Ni64P18Ti8Zr10 amorphous alloy | ML-r²SCAN (remark: a learned potential made the glass; the modulus is about 15% above a fully relaxed glass's) | tensile modulus: 131 GPa
a-Ge0.88Mg0.12O1.414N0.31 | an ML model of a learned potential | volumetric mass density: 3.62 g/cc
HfS3 (Cmcm), N-on-S substitution | ML-r2SCAN+rVV10 with HSE06 band edges (remark: further charges may be stable) | (0/-) thermodynamic transition level above the valence band edge: 1.04 eV
amorphous 60.7Al2O3–10.3Ta2O5–17.1SiO2–12HfO2 (mol%) | ML-r2SCAN+rVV10 (remark: a learned potential made the glass) | volumetric mass density: 4.47 g/cc
a-Sb24Ge10In8Se58 | ML-r2SCAN with HSE06's shift (remark: a learned potential made the glass; this method failed a lab check) | predicted Tauc gap: 1.29 eV
Sc4RhAg (F-43m) | ML-r²SCAN | intrinsic resistivity at 300 K: 239 μΩ cm
NbIr2Rh (P4/mmm) | ML-r²SCAN | shear modulus μ: 198 GPa
Sn(100)/valentinite-type Sb2O3(100) | ML-r2SCAN+rVV10 with HSE06 band edges | electron Schottky barrier: 1.25 eV
Ca49La38Ti13 amorphous alloy | ML-r²SCAN (remark: a learned potential made the glass) | formation energy: 0.16 eV/atom
Hg27S26Sn (F-43m), (100) surface | ML-r²SCAN | surface energy: 0.23 J/m^2
Na6TaSbS8 (P-4) | ML-DD-r2SCANH with spin-orbit coupling | predicted energy band gap: 3.96 eV
Ca2Mn3Cu3Ni2 (Pm) | ML-r²SCAN | shear modulus μ: 38.7 GPa
FrMgPO4·6H2O (F-43m) | ML-r²SCAN | hole eff. mass: 14.5 mₑ
a-Sb26S74 | ML-r2SCAN+rVV10 (remark: a learned potential made the glass) | tensile modulus: 16.9 GPa
CaCd5As2Cl6 (P-3m1) | ML-r2SCAN+rVV10 | electron effective mass m*: 0.31 mₑ
Mn (Im-3m), B at infinite dilution | ML-r²SCAN | enthalpy of dissolution of the solute from its elemental form: 0.16 eV
amorphous Pb56Si44 oxide | ML-r2SCAN+rVV10 (remark: a learned potential made the glass) | tensile modulus: 40.5 GPa
Cd dissolved in Ti at 650 K | ML-r²SCAN | grain boundary segregation free energy: -0.26 eV
Sc8SnSe4S3 (R-3m) | ML-r²SCAN | predicted energy band gap: 0.00 eV
Cs2O (Fm-3m), temperature: 300 | ML-r²SCAN | direction-averaged phonon thermal conductivity of the isotopically pure crystal at 300 K from the Boltzmann transport equation with r2SCAN: 1.56 W/m-K
ScTiSn (I4/mmm) | ML-r²SCAN | bulk elastic modulus: 84 GPa
Cs2CdFeCl6 (I4/mmm) | ML-r2SCAN+U+rVV10 | hole eff. mass: 4.2 mₑ
Ta89B7Ga4 amorphous alloy | ML-r²SCAN (remark: a learned potential made the glass) | formation energy: 0.09 eV/atom
InAs/Al0.375Ga0.625As0.4375Sb0.5625 heterojunction on a (001) InP substrate | ML-HSE06 + spin-orbit coupling (remark: this method failed a lab check) | valence band step from Al0.375Ga0.625As0.4375Sb0.5625 to InAs: -0.15 eV